Predictions of a model fitted to DFT for known or invented materials

With an ML model of the study of adsorption in HSE06 (starting from r2SCAN's structures), we obtain for trigonal Ca₂Ga₆Fe₅Sn₄(0001) surface (P31m) an adsorption energy of CO by HSE06 of -1.07 eV.

With ML-r2SCAN+rVV10, we obtain for HfSe₂ monolayer contacted by TiN (100) a unrelaxed work of separation of 0.90 J/m².

With ML-DFT-r2SCAN, we obtain for tetragonal PdAg₃H (P4/mmm) a formation energy of -0.02 eV/atom.

With ML-r2SCAN+rVV10 with HSE06 band edges, we obtain for the Cu₃Au (111)–wolframite-structured ZnWO₄ (010) interface an electron barrier of 0.77 eV.

Calculations on the β-Al₀.₇₅In₀.₅Ga₀.₇₅O₃/β-AlIn₀.₅Ga₀.₅O₃ heterojunction, strained to β-Al₀.₅Ga₁.₅O₃ (010) with an ML model of a dielectric-dependent hybrid with spin–orbit coupling (remark: this method failed a lab check) yield an electron barrier from the first layer into the second of 0.08 eV.

Calculations on amorphous Ge-Se-Te-Sb (29 at.% Se, 20 at.% Te and 5 at.% Sb, balance Ge) with an ML model of a learned potential yield a density of 5.02 g/cm³.

Calculations on the Si₀.₅₉₃₇₅Ge₀.₄₀₆₂₅/Sn₀.₀₃₁₂₅Ge₀.₉₆₈₇₅ heterojunction, strained to Si₀.₇₅Ge₀.₂₅ (001) with ML-HSE06 with spin–orbit coupling (remark: this method failed a lab check) yield a hole barrier from the first layer into the second of -0.68 eV.

Calculations on a hexagonal Mg (0001)/tetragonal AgYTe₂ (001) Schottky contact with ML-r2SCAN+rVV10 with HSE06 band edges (remark: this method failed a lab check) yield an electron barrier of 0.37 eV.

Calculations on trigonal La₂YSe₃(0001) surface (P3̄m1) with ML-r2SCAN+rVV10 yield a work function of 3.73 eV.

Calculations on Pb(111) on Al-ended Ti3AlC2(0001) (312 MAX structure) with ML-r2SCAN+rVV10 (remark: this method failed a lab check) yield a work of separation of 1.28 J/m².

With an ML model of the study of adsorption in HSE06+D4 (starting from r2SCAN's structures), we obtain for tetragonal Ba₄LaO₄(100) surface (I4/m) an adsorption energy of H by HSE06+D4 of -0.81 eV.

With ML-DD-RSH-CAM, we obtain for the Yᵢ defect in CaFe2O4-type strontium yttrate (remark: further charges may be stable) a transition level above valence band (+1/0) of 5.96 eV.

With ML-r2SCAN+rVV10, we obtain for a body-centered cubic V (100)/tetragonal BiOBr (001) junction (remark: this method failed a lab check) a work of separation of 0.85 J/m².

Calculations on monoclinic KRbSrYbAs₂ (C2/m) with ML-GW (G0W0@HSE06) yield a predicted band gap of 1.16 eV.

With ML-DFT-r2SCAN, we obtain for monoclinic Ca₂ZnGa₃ (Cm) a predicted band gap of 0.00 eV.

Calculations on zinc vacancy diffusion in tetragonal zinc germanium diarsenide (I4̄2d) (ion charge: 2, path: the easiest) with ML-r2SCAN on a learned potential's paths yield a migration barrier of 1.57 eV.

Calculations on tetragonal Ce₅SbTe₄ (I4/m) with ML-r2SCAN+rVV10 yield a predicted band gap of 0.00 eV.

With ML-DFT-r2SCAN, we obtain for rhombohedral NiInV₃Se₈ (R3m) (remark: without LO-TO splitting) a highest zone-center phonon of 313 cm-1.

With ML-r2SCAN, quasi-harmonic to first order, we obtain for Cu13Ni3 (P4/mmm) a mean linear thermal expansion at 300 K by r2SCAN of 13.9 10⁻⁶/K.

Calculations on the Co (0001)–scheelite-structured HfGeO₄ (112) interface with ML-r2SCAN+rVV10 (remark: this method failed a lab check) yield a work of separation of 1.91 J/m².

With ML-r2SCAN with HSE06 band edges, we obtain for the V_O defect in monoclinic barium zinc tungstate (C2/m) (in the growth environment that most promotes this defect) (remark: further charges may be stable) a formation energy with Fermi level in mid gap of -0.35 eV.

With ML-DFT-r2SCAN, we obtain for orthorhombic Ge₂ON₂(110) surface (Pbcn) an ionization potential of 6.82 eV.

With ML-DFT-HSE06, we obtain for rhombohedral LiSbS₂(41̄3̄2) surface (R3̄) (from the bulk band edges) an ionization potential of 5.76 eV.

Calculations on the Cu_Hf + Hf_Cu antisite pair in hexagonal HfCuGa (P6₃/mmc) (charge: 0) with ML-DFT-r2SCAN yield an energy to exchange two nearby atoms of 2.36 eV.